Rough figures, taken from calculations and perturbed at random

| formula | symmetry | system | functional | remark | result |
|---|---|---|---|---|---|
| 4H-SiC | #186 | F$_\text{i}$-B$_\text{C}$ | approximate HSE06 | - | binding energy of the complex for (B$_\text{C}$–F$_\text{i}$)$^{0}$ formed from B$_\text{C}^{-}$ + F$_\text{i}^{+}$ (positive means attraction) 1.6 eV |
| HfZrO4 | Pc | La on Hf's site next to Si on Hf's site, an ordered alloy | approximate HSE06 | - | binding energy of the complex for neutral defects (positive means attraction) 1.22 eV |
| wurtzite GaN | #186 | V$_\text{Ga}$-Fe$_\text{Ga}$ | approximate HSE06 | - | binding energy of the complex for (Fe$_\text{Ga}$–V$_\text{Ga}$)$^{-}$ formed from Fe$_\text{Ga}^{0}$ + V$_\text{Ga}^{-}$ (positive means attraction) -0.06 eV |
| alpha-quartz GeO$_2$ | #152 | H$_\text{i}$-Hf$_\text{Ge}$ | approximate HSE06 | - | binding energy of the complex for neutral defects (positive means attraction) 0.42 eV |
| o-HfO$_2$ | #29 | Mg$_\text{Hf}$-Mg$_\text{Hf}$ | approximate HSE06 | Mg_Hf–Mg_Hf(-4) may not be converged | binding energy of the complex for (Mg$_\text{Hf}$–Mg$_\text{Hf}$)$^{4-}$ formed from Mg$_\text{Hf}^{2-}$ + Mg$_\text{Hf}^{2-}$ (positive means attraction) -0.72 eV |
| alpha-quartz SiO$_2$ | - | F$_\text{i}$-Al$_\text{Si}$ | approximate HSE06 | Al_Si–F_i(0) can rearrange into a lower defect; Al_Si–F_i can rearrange into a lower defect; F_i can rearrange into a lower defect | binding energy of the complex for (Al$_\text{Si}$–F$_\text{i}$)$^{0}$ formed from Al$_\text{Si}^{0}$ + F$_\text{i}^{0}$ (positive means attraction) 1.26 eV |
| beta-Ga$_2$O$_3$ | - | N$_\text{O}$-Ca$_\text{Ga}$ | approximate HSE06 | Ca_Ga–N_O(+1) has rearranged away from the named sites; the host may rearrange around Ca_Ga–N_O(+1) | binding energy of the complex for (Ca$_\text{Ga}$–N$_\text{O}$)$^{+}$ formed from Ca$_\text{Ga}^{-}$ + N$_\text{O}^{2+}$ (positive means attraction) 0.83 eV |
| monoclinic ZrO2 | P21/c | Mg on Zr's site next to Mg on Zr's site | approximate HSE06 | - | binding energy of the complex for (Mg$_\text{Zr}$–Mg$_\text{Zr}$)$^{4-}$ formed from Mg$_\text{Zr}^{2-}$ + Mg$_\text{Zr}^{2-}$ (positive means attraction) -0.42 eV |